{"compound": "AlxGa1−xAs (x = 0.3125)/GaAs1−xPx (x = 0.5625), strained to Ge0.9Sn0.1 (001)", "method": "ML-HSE06 + spin-orbit coupling", "remark": "this method failed a lab check", "conduction band step from Al0.3125Ga0.6875As to GaAs0.4375P0.5625 [eV]": -0.03}
{"compound": "AlxGa1−xSb (x = 0.125)/Zn0.0625Cd0.3125Mg0.625Se, strained to Zn0.4375Cd0.5625Se (001)", "method": "ML-HSE06 + spin-orbit coupling", "remark": "this method failed a lab check", "conduction band step from Al0.125Ga0.875Sb to Zn0.0625Cd0.3125Mg0.625Se [eV]": -0.35}
{"compound": "CdTe1−xSex (x = 0.375)/MgS0.125Se0.625Te0.25, strained to ZnTe (001)", "method": "ML-HSE06 + spin-orbit coupling", "remark": "this method failed a lab check", "conduction band step from CdTe0.625Se0.375 to MgS0.125Se0.625Te0.25 [eV]": 0.89}
{"compound": "In0.125Al0.5Ga0.375P/Hg0.0625Zn0.9375Se0.9375Te0.0625, strained to GaAs (001)", "method": "ML-HSE06 + spin-orbit coupling", "remark": "this method failed a lab check", "conduction band step from In0.125Al0.5Ga0.375P to Hg0.0625Zn0.9375Se0.9375Te0.0625 [eV]": -0.08}
{"compound": "Al0.9375Ga0.0625P0.75Sb0.25/AlxGa1−xP (x = 0.8125), strained to GaAs (001)", "method": "ML-HSE06 + spin-orbit coupling", "remark": "this method failed a lab check", "conduction band step from Al0.9375Ga0.0625P0.75Sb0.25 to Al0.8125Ga0.1875P [eV]": -0.15}
{"compound": "In0.75Al0.25As0.375Sb0.625/In0.375Ga0.625As0.4375Sb0.5625, strained to InP (001)", "method": "ML-HSE06 + spin-orbit coupling", "remark": "this method failed a lab check", "conduction band step from In0.75Al0.25As0.375Sb0.625 to In0.375Ga0.625As0.4375Sb0.5625 [eV]": -0.17}
{"compound": "AlxGa1−xP (x = 0.5625)/AlxGa1−xP (x = 0.5), strained to GaP (001)", "method": "ML-HSE06 + spin-orbit coupling", "remark": "this method failed a lab check", "conduction band step from Al0.5625Ga0.4375P to Al0.5Ga0.5P [eV]": 0.04}
{"compound": "In0.1875Ga0.8125As0.6875Sb0.3125/InxAl1−xAs (x = 0.75), strained to InP (001)", "method": "ML-HSE06 + spin-orbit coupling", "remark": "this method failed a lab check", "conduction band step from In0.1875Ga0.8125As0.6875Sb0.3125 to In0.75Al0.25As [eV]": -0.06}
{"compound": "Al0.5Ga0.5As0.125P0.875/CdxMg1−xS (x = 0.25), strained to AlAs0.25P0.75 (110)", "method": "ML-HSE06 + spin-orbit coupling", "remark": "this method failed a lab check", "conduction band step from Al0.5Ga0.5As0.125P0.875 to Cd0.25Mg0.75S [eV]": -0.08}
{"compound": "germanium/Ge1−xSnx (x = 0.03125), strained to GaAs (110)", "method": "ML-HSE06 + spin-orbit coupling", "remark": "this method failed a lab check", "conduction band step from Ge to Ge0.96875Sn0.03125 [eV]": -0.05}
{"compound": "In0.5Ga0.5As0.9375Sb0.0625/In0.5Al0.5As0.8125P0.1875, strained to GaAs (110)", "method": "ML-HSE06 + spin-orbit coupling", "remark": "this method failed a lab check", "conduction band step from In0.5Ga0.5As0.9375Sb0.0625 to In0.5Al0.5As0.8125P0.1875 [eV]": 0.41}
{"compound": "indium arsenide/In0.8125Al0.0625Ga0.125As, strained to InP (110)", "method": "ML-HSE06 + spin-orbit coupling", "remark": "this method failed a lab check", "conduction band step from InAs to In0.8125Al0.0625Ga0.125As [eV]": 0.09}
{"compound": "InxGa1−xAs (x = 0.5)/In0.125Al0.875As0.1875Sb0.8125, strained to In0.25Al0.75As (110)", "method": "ML-HSE06 + spin-orbit coupling", "remark": "this method failed a lab check", "conduction band step from In0.5Ga0.5As to In0.125Al0.875As0.1875Sb0.8125 [eV]": 0.42}
{"compound": "Si0.15625Ge0.84375/Ge on Si(110)", "method": "ML-HSE06 + spin-orbit coupling", "remark": "this method failed a lab check", "conduction band step from Si0.15625Ge0.84375 to Ge [eV]": 0.01}
{"compound": "gallium arsenide/InxGa1−xAs (x = 0.4375), strained to In0.6875Al0.3125P (001)", "method": "ML-HSE06 + spin-orbit coupling", "remark": "this method failed a lab check", "conduction band step from GaAs to In0.4375Ga0.5625As [eV]": -0.27}
{"compound": "InxGa1−xAs (x = 0.0625)/AlxGa1−xAs (x = 0.5), strained to GaAs (001)", "method": "ML-HSE06 + spin-orbit coupling", "remark": "this method failed a lab check", "conduction band step from In0.0625Ga0.9375As to Al0.5Ga0.5As [eV]": 0.45}
{"compound": "AlAs/InAs0.625Sb0.375 on In0.625Ga0.375P(110)", "method": "ML-HSE06 + spin-orbit coupling", "remark": "this method failed a lab check", "conduction band step from AlAs to InAs0.625Sb0.375 [eV]": -0.75}
{"compound": "In0.1875Ga0.8125As0.75Sb0.25/AlxGa1−xAs (x = 0.1875), strained to In0.25Ga0.75As (001)", "method": "ML-HSE06 + spin-orbit coupling", "remark": "this method failed a lab check", "conduction band step from In0.1875Ga0.8125As0.75Sb0.25 to Al0.1875Ga0.8125As [eV]": 0.21}
{"compound": "HgxCd1−xS (x = 0.4375)/AlxGa1−xSb (x = 0.375), strained to AlAs0.0625Sb0.9375 (110)", "method": "ML-HSE06 + spin-orbit coupling", "remark": "this method failed a lab check", "conduction band step from Hg0.4375Cd0.5625S to Al0.375Ga0.625Sb [eV]": 1.37}
{"compound": "In0.25Al0.6875Ga0.0625N/Al0.375Ga0.625N on Al0.0625Ga0.9375N(0001)", "method": "ML-HSE06 + spin-orbit coupling", "remark": "this method failed a lab check", "conduction band step from In0.25Al0.6875Ga0.0625N to Al0.375Ga0.625N [eV]": 0.41}
{"compound": "CdxMg1−xS (x = 0.75)/InAs1−xPx (x = 0.5), strained to InP (110)", "method": "ML-HSE06 + spin-orbit coupling", "remark": "this method failed a lab check", "conduction band step from Cd0.75Mg0.25S to InAs0.5P0.5 [eV]": -0.18}
{"compound": "Al0.3125Ga0.6875As0.9375P0.0625/In0.5625Ga0.4375As on Si0.3125Ge0.6875(001)", "method": "ML-HSE06 + spin-orbit coupling", "remark": "this method failed a lab check", "conduction band step from Al0.3125Ga0.6875As0.9375P0.0625 to In0.5625Ga0.4375As [eV]": -0.66}
{"compound": "gallium arsenide/AlAs1−xSbx (x = 0.9375), strained to Al0.625Ga0.375Sb (001)", "method": "ML-HSE06 + spin-orbit coupling", "remark": "this method failed a lab check", "conduction band step from GaAs to AlAs0.0625Sb0.9375 [eV]": 1.26}
{"compound": "InAs1−xPx (x = 0.6875)/Al0.25Ga0.75As0.125Sb0.875, strained to InP (001)", "method": "ML-HSE06 + spin-orbit coupling", "remark": "this method failed a lab check", "conduction band step from InAs0.3125P0.6875 to Al0.25Ga0.75As0.125Sb0.875 [eV]": 0.77}
{"compound": "zinc oxide/InxAl1−xN (x = 0.125), strained to ZnO (0001)", "method": "ML-HSE06 + spin-orbit coupling", "remark": "this method failed a lab check", "conduction band step from ZnO to In0.125Al0.875N [eV]": 1.02}
{"compound": "In0.0625Ga0.9375Sb/In0.625Al0.375As0.75Sb0.25 on GaSb(001)", "method": "ML-HSE06 + spin-orbit coupling", "remark": "this method failed a lab check", "conduction band step from In0.0625Ga0.9375Sb to In0.625Al0.375As0.75Sb0.25 [eV]": -0.32}
{"compound": "GaAs1−xSbx (x = 0.5625)/AlxGa1−xAs (x = 0.75), strained to InP (001)", "method": "ML-HSE06 + spin-orbit coupling", "remark": "this method failed a lab check", "conduction band step from GaAs0.4375Sb0.5625 to Al0.75Ga0.25As [eV]": 0.16}
{"compound": "In0.8125Ga0.1875As/In0.6875Al0.3125As0.125P0.875 on InAs(001)", "method": "ML-HSE06 + spin-orbit coupling", "remark": "this method failed a lab check", "conduction band step from In0.8125Ga0.1875As to In0.6875Al0.3125As0.125P0.875 [eV]": 0.76}
{"compound": "In0.25Ga0.75As0.8125P0.1875/germanium, strained to AlSb (001)", "method": "ML-HSE06 + spin-orbit coupling", "remark": "this method failed a lab check", "conduction band step from In0.25Ga0.75As0.8125P0.1875 to Ge [eV]": -0.09}
{"compound": "In0.5Al0.125Ga0.375As/AlAs on InP(001)", "method": "ML-HSE06 + spin-orbit coupling", "remark": "this method failed a lab check", "conduction band step from In0.5Al0.125Ga0.375As to AlAs [eV]": 0.49}
{"compound": "indium arsenide/AlAs1−xPx (x = 0.375), strained to GaAs (001)", "method": "ML-HSE06 + spin-orbit coupling", "remark": "this method failed a lab check", "conduction band step from InAs to AlAs0.625P0.375 [eV]": 0.59}
{"compound": "Hg0.5Mg0.5Te/MgTe on CdTe(110)", "method": "ML-HSE06 + spin-orbit coupling", "remark": "this method failed a lab check", "conduction band step from Hg0.5Mg0.5Te to MgTe [eV]": 1.17}